ML estimates for materials that may not exist (not first-principles results):

When Ir(001)/rhombohedral trifluoride-structured AlF₃(011̄2) is calculated with ML-r²SCAN+rVV10 with HSE06 band edges, the ΦBn is 2.7 eV. When Br_{O} in gamma-Ba₄Ta₂O₉ (P6₃/m, #176) is calculated with ML-r²SCAN with HSE06 band edges (remark: further charges may be stable), the (0/-1) defect level above the top of the valence band is 4.8 eV.